Approximate values: calculated results with some random noise added.

For lithium in molybdenum at 600 K, the solute segregation energy at the strongest trapping site expected from approximate r2SCAN meta-GGA is -1.04 eV.
What does approximate r2SCAN meta-GGA give for the solute segregation energy at the strongest trapping site of iridium in ruthenium at 900 K? about -0.3 eV.
The entry for Ta-doped hcp-Co at 800 K records the approximate r2SCAN meta-GGA solute segregation energy at the strongest trapping site as about -0.5 eV.
System: mercury in molybdenum at 650 K; functional: approximate r2SCAN meta-GGA; solute segregation energy at the strongest trapping site: -1.49 eV.
Approximate r2SCAN meta-GGA solute segregation energy at the strongest trapping site for sodium in gold at 400 K: about -0.24 eV.
[approximate r2SCAN meta-GGA] The solute segregation energy at the strongest trapping site for Te in Ta at 600 K is -0.73 eV.
